Properties predicted by machine learning for known or invented materials.

Formula; Space group; Case; Theory; Remark; Result
interface of In0.1875Al0.0625Ga0.75As with Ga0.6875Al0.3125As, strained to GaAs (001); -; -; ML-HSE06 with spin–orbit coupling; this method failed a lab check; band offset VBM(In0.1875Al0.0625Ga0.75As) − VBM(Al0.3125Ga0.6875As) 0.22 eV
SrLaSbTe; R3m; Li on Sr's site; ML-r²SCAN+rVV10 with HSE06 band edges; further charges may be stable; transition level ε(0/-) measured from the VBM 0.01 eV
tetragonal Ni5Ag5P4; #87; -; ML-DFT (r2SCAN); -; incompressibility 138 GPa
Ba8Rh8O19; Cm; -; ML-DFT (r2SCAN); -; electronic part of the relative permittivity at the r²SCAN level 7.33
interface of Ga0.375Al0.625P with AlAs, strained to GaP (110); -; -; ML-HSE06 with spin–orbit coupling; this method failed a lab check; band offset VBM(Al0.625Ga0.375P) − VBM(AlAs) -0.54 eV
palladium (Pd); -; dilute S solute; ML-DFT (r2SCAN); -; solution energy relative to the elemental solute 0.29 eV
Ce(001) deposited on LiCl(001); -; -; ML-r²SCAN+rVV10; this method failed a lab check; work of separation W_sep 0.38 J/m2
orthorhombic W2Ge; #62; -; ML-DFT (r2SCAN); -; plasma frequency 3.98 eV
orthorhombic AuAlSn; #55; -; ML-DFT (r2SCAN); -; plasma frequency 5.77 eV
Zr0.88Al0.12O1.32N0.42 glass; -; -; ML-r²SCAN with HSE06's shift; "a learned potential made the glass; this method failed a lab check"; predicted Tauc band gap 3.58 eV
cubic perchlorate of potash (KClO4); #216; -; ML-hybrid DFT (HSE06); without LO-TO splitting; highest-frequency Γ mode without LO–TO splitting 1129 1/cm
cubic Ba2ZrGeO6; #225; -; ML-PBE0; without LO-TO splitting; highest-frequency Γ mode without LO–TO splitting 757 1/cm
In0.5Al0.5As0.625Sb0.375/Al0.75Ga0.25As0.0625Sb0.9375 on GaSb(110); -; -; ML-HSE06 with spin–orbit coupling; this method failed a lab check; band offset VBM(In0.5Al0.5As0.625Sb0.375) − VBM(Al0.75Ga0.25As0.0625Sb0.9375) -0.20 eV
interface of In0.1875Ga0.8125As0.0625Sb0.9375 with In0.875Al0.125As0.5Sb0.5, strained to GaSb (001); -; -; ML-HSE06 with spin–orbit coupling; this method failed a lab check; band offset CBM(In0.875Al0.125As0.5Sb0.5) − CBM(In0.1875Ga0.8125As0.0625Sb0.9375) -0.31 eV
ScIr2 on an InGaP2(001) substrate; -; -; ML-r²SCAN with HSE06 band edges; this method failed a lab check; electron barrier height 0.57 eV
Y2Ga2In; P4/mbm; -; ML-DFT (r2SCAN); -; room-temperature resistivity 42.6 μΩ cm
cubic ordered Cd0.125Hg0.875Te; #216; -; ML-DFT (r2SCAN); -; static relative permittivity 22.0
orthorhombic Al10Si2O19; #36; O and Al on each other's sites, charge: 0; ML-DFT (r2SCAN); -; ΔE for site exchange of a nearby atom pair 9.47 eV
α-Ga(001) on top of chalcopyrite CuAlTe2(001); -; -; ML-r²SCAN+rVV10 with HSE06 band edges; this method failed a lab check; electron barrier height 1.60 eV
Si0.6Al0.32Ca0.08O0.88N0.59 glass; -; -; ML-r²SCAN with HSE06's shift; "a learned potential made the glass; this method failed a lab check"; predicted Tauc band gap 5.29 eV
orthorhombic Mg2CoNi; #47; -; ML-DFT (r2SCAN); -; predicted bandgap energy 0.00 eV
(001)-oriented tetragonal Sr2TaO4 surface; #139; -; ML-RPBE; -; RPBE-calculated carbon adsorption energy ΔE_C* 4.01 eV
rhombohedral Ge(MoO4)2; #146; -; ML-r²SCAN+rVV10; -; incompressibility 50.3 GPa
monoclinic V2OF5; #7; -; ML-hybrid DFT (HSE06); -; predicted bandgap energy 2.73 eV
orthorhombic Ba3ThS7; #44; -; ML-hybrid DFT (HSE06); -; predicted bandgap energy 2.70 eV
TiMn6Nb6Hg2; R-3m; -; ML-DFT (r2SCAN); -; incompressibility 114 GPa
glassy Mo53W47 (at.%); -; -; ML-DFT (r2SCAN); "a learned potential made the glass; the modulus is about 15% above a fully relaxed glass's"; E-modulus 199 GPa
amorphous Si55Mg45 oxide; -; -; ML-hybrid DFT (HSE06); a learned potential made the glass; predicted Eg including tail states 5.43 eV
(01-13)-oriented trigonal Hf4Ti2Fe3Ag3O18 surface; #164; -; ML-DFT (r2SCAN); -; specific surface energy 1.05 J/m2
tetragonal Y5Ho5HfNbSb6; #107; Hf and Sb on each other's sites, charge: 0; ML-DFT (r2SCAN); -; ΔE for site exchange of a nearby atom pair 1.68 eV
(40-1)-oriented monoclinic Cs2Ga2As2O surface; #12; -; ML-DFT (r2SCAN); -; specific surface energy 0.27 J/m2
monoclinic NiB4; #8; -; ML-DFT (r2SCAN); -; predicted bandgap energy 0.00 eV